Estimates, from a fitted model

For each compound: ML-estimated band gap [electronvolts]; ML-estimated thermal conductivity [W/(m K)]; ML-estimated enthalpy of formation [eV atom⁻¹]; ML-estimated bulk modulus [gigapascals]
AlSb0.57As0.43 (F-43m) is 1.65 24 -0.39 66
In0.55Ga0.45As0.6P0.4 is 1.28 6.5 -0.38 71
RbAgZrSe3 is 1.16 0.60 -1.2 34.2
Y3GeAgSe7 is 1.90 0.8 -1.4 60
Fe2I8Pd is 1.92 1.0 -0.28 12.6
In0.57Ga0.43CuS2 (I-42d) is 1.84 4.0 -0.67 77
BiBr0.83OF0.17 is 2.78 0.9 -1.3 48.8
FeZnMn2S6 is 1.14 2.6 -0.75 61
TiSe1.6S0.4 is 0.19 3.1 -1.3 41.1
Rb6ScAgGe4Se13 is 1.90 0.48 -1.0 20.3
PbSF is 2.10 0.9 -1.4 53
Cs2Li0.92Na0.08InF6 is 7.79 1.2 -3.0 31.9
Na6Mg0.05Mn0.95Te4 is 2.44 1.3 -1.0 23.5
NaYBi6Te11 is 0.24 0.70 -0.42 36.1
Ba6Al4Fe14O33 is 2.39 3.3 -2.4 109
Co0.2H0.15K0.11Mn0.8O2.05 is 1.23 3.6 -1.8 101